Surrogate-model predictions for known or invented materials (not calculations).

ScRhSi (space group No. 62)
functional: ML-r2SCAN, quasi-harmonic to first order
direction-averaged linear expansion coefficient αL(300 K) computed with the r2SCAN functional: 8.8 ×10⁻⁶ K⁻¹

ZnGa2Se4 (zinc gallium selenide) (space group No. 82)
functional: ML-DFT-r2SCAN
αV/3 at 300 K: 9.0 ×10⁻⁶ K⁻¹

LiZn2BS4 (space group Pmc21)
functional: ML-r2SCAN, quasi-harmonic to first order
direction-averaged linear expansion coefficient αL(300 K) computed with the r2SCAN functional: 8.4 ×10⁻⁶ K⁻¹

Ba4TeSe3 (space group Ima2)
functional: ML-r2SCAN+rVV10
αV/3 at 300 K: 13.1 ×10⁻⁶ K⁻¹